Learned estimates of DFT results for materials that may not exist (not calculations):

We ran ML-r2SCAN+rVV10 on the single-layer Bi2Te3/RuAl(110) interface and found that its unrelaxed work of separation W_sep is 2.33 J/m^2. We ran ML-r2SCAN+rVV10 on the single-layer Bi2Se3/Zn(10-10) interface and found that its unrelaxed work of separation W_sep is 0.42 J/m^2. When the single-layer HfS2/Ag(110) interface is calculated with ML-r2SCAN+rVV10, the unrelaxed work of separation W_sep is 0.82 J/m^2. We ran ML-r2SCAN+rVV10 on the single-layer PbI2/NiTe2 interface and found that its unrelaxed work of separation W_sep is 0.20 J/m^2. When the single-layer PdSe2/Cu(110) interface is calculated with ML-r2SCAN+rVV10, the unrelaxed work of separation W_sep is 1.90 J/m^2. We ran ML-r2SCAN+rVV10 on monolayer PtTe2 on Sc(0001) and found that its unrelaxed work of separation W_sep is 2.25 J/m^2. When the single-layer Bi2Te3/ZrSiS interface is calculated with ML-r2SCAN+rVV10, the unrelaxed work of separation W_sep is 0.31 J/m^2. When the single-layer MoSSe (Se side down)/Mg(0001) interface is calculated with ML-r2SCAN+rVV10, the unrelaxed work of separation W_sep is 0.49 J/m^2.